Properties predicted by machine learning for materials that may not exist (not calculations)

With ML-r²SCAN with HSE06 band edges, we obtain for antisite Ag on the In sublattice (AgIn) in Sn2Ag5InK4S10 (space group Pna21, no. 33) (growth conditions most conducive to defect formation) (remark: further charges may be stable) a formation energy (EF = Eg/2) of 0.33 eV.
Calculations on interstitial Y in CuYTe2 (space group P31c) (in the growth that favours it most) with ML-r²SCAN with HSE06 band edges (remark: further charges may be stable) yield a formation energy (EF = Eg/2) of 2.98 eV.